Approximate values from a learned model for possibly hypothetical materials

Formula  Theory  Remark  Formation energy [eV/atom]
amorphous B71Al29 oxide  ML-r2SCAN+rVV10  a learned potential made the glass  -2.70
amorphous Sb52S18Se30  ML-r2SCAN+rVV10  a learned potential made the glass  -0.11
a-Nb–Ta–Si (67 at.% Nb, 8 at.% Ta and 25 at.% Si)  ML-r2SCAN  a learned potential made the glass  -0.25
a-Fe–Hf–B (50 at.% Fe, 14 at.% Hf and 36 at.% B)  ML-r2SCAN  a learned potential made the glass  -0.14
non-crystalline lanthanum lead zirconium oxide (Pb/(La+Pb+Zr) = 0.33, Zr/(La+Pb+Zr) = 0.28)  ML-r2SCAN+rVV10  a learned potential made the glass  -3.01
a-W–Si–B (81 at.% W, 4 at.% Si and 15 at.% B)  ML-r2SCAN  a learned potential made the glass  0.24
non-crystalline germanium zinc aluminum niobium oxide (Zn/(Ge+Zn+Al+Nb) = 0.25, Al/(Ge+Zn+Al+Nb) = 0.2, Nb/(Ge+Zn+Al+Nb) = 0.17)  ML-r2SCAN+rVV10  a learned potential made the glass  -2.20
amorphous Si89Mg11 oxynitride with 39% N  ML-r2SCAN+rVV10  a learned potential made the glass  -2.13